Neural-network predictions for possibly hypothetical materials:

compound  space group  system  method  remark  result
Pmn21 Cu2ZnSiS4(010) on F-43m InAs(110)  -  -  ML-r2SCAN+rVV10 with HSE06 band edges  -  VBO (Cu2ZnSiS4 − InAs) -0.6 eV
PbHfO3/SrZrO3 on SrZrO3(001)  -  -  an ML model of a dielectric-dependent hybrid+SOC  this method failed a lab check  VBO (PbHfO3 − SrZrO3) 1.2 eV
NiMgS  #216  (110) facet  ML-GGA-PBEsol  -  vacuum work function 3.5 eV
Y6InNi8Pd7  Pmma  -  ML-r2SCAN, quasi-harmonic to first order  -  direction-averaged linear expansion coefficient αL(300 K) computed with the r2SCAN functional 12 ppm/K
LuInTe3  #9  interstitial Te, in the growth limit that most favours this defect  ML-r2SCAN+rVV10 with HSE06 band edges  further charges may be stable  ΔHf (EF = E_VBM + Eg/2) 1.2 eV
Nb impurity in Ni at T = 650 K  -  -  ML-r²SCAN  -  grain-boundary segregation free energy ΔG_seg -0.6 eV
Cd4Se3S  #31  interstitial Zn  an ML model of the study of a defect (r2SCAN, against HSE06's band edges)  further charges may be stable  E_f(defect) at EF = (EV + EC)/2 for the most favorable chemical potentials 0.7 eV
Ga5ZnMg3Ca2P10  #146  -  ML-r²SCAN  -  compression modulus 69 GPa
In0.125Al0.875As0.5P0.5/Hg0.6875Zn0.3125S on GaAs(001)  -  -  ML-HSE06+SOC  this method failed a lab check  CBO (Hg0.6875Zn0.3125S − In0.125Al0.875As0.5P0.5) -1.1 eV
CuGaCSe4  I-4  -  ML-r²SCAN  -  static relative permittivity 10
crystalline Ti3TaN4 on amorphous HfO2 with 7 O/nm² between them  -  -  ML-r²SCAN  a learned potential made the glass; this method failed a lab check  effective work function of the metal on the dielectric 5.4 eV
I41md NbP(001) on R-3c InF3(01-12), fit 2  -  -  ML-r2SCAN+rVV10 with HSE06 band edges  this method failed a lab check  Schottky barrier to the conduction band 0.3 eV